A fitted model's guesses

When Ti2Cr2Ir2GaGe in P-4m2 is calculated with ML-r2SCAN meta-GGA, the ε_2 at 1 eV excluding the intraband (Drude) term is 12.5. We ran ML-r2SCAN meta-GGA on ScYNiPd in F-43m and found that its ε_2 at 1 eV excluding the intraband (Drude) term is 10.6. We ran ML-r2SCAN meta-GGA on Gd2Fe5Ag5 in Cm and found that its ε_2 at 1 eV excluding the intraband (Drude) term is 33.4. When Sr3Ni6Sb3AsP2 in Cmmm is calculated with ML-r2SCAN meta-GGA, the ε_2 at 1 eV excluding the intraband (Drude) term is 23.6. When Ca2Pd3 in R-3m is calculated with ML-r²SCAN+rVV10, the ε_2 at 1 eV excluding the intraband (Drude) term is 28.4. We ran ML-r2SCAN meta-GGA on Sc3Au4Zn4 in Immm and found that its ε_2 at 1 eV excluding the intraband (Drude) term is 40.5. When Au3Hf2 in Ibam is calculated with ML-r2SCAN meta-GGA, the ε_2 at 1 eV excluding the intraband (Drude) term is 27.7. When β-pyrochlore CsOs2O6 is calculated with ML-r2SCAN meta-GGA, the ε_2 at 1 eV excluding the intraband (Drude) term is 20.8. When La6Sb2OP in Fm-3m is calculated with ML-r²SCAN+rVV10, the ε_2 at 1 eV excluding the intraband (Drude) term is 18.4. We ran ML-r2SCAN meta-GGA on Y2Sc4Cd3Ge6 in I4mm and found that its ε_2 at 1 eV excluding the intraband (Drude) term is 28.5. When Hf6Nb3Sb2N3 in C2/m is calculated with ML-r2SCAN meta-GGA, the ε_2 at 1 eV excluding the intraband (Drude) term is 37.0. We ran ML-r2SCAN meta-GGA on Tm2GaSi3 in Imm2 and found that its ε_2 at 1 eV excluding the intraband (Drude) term is 37.5.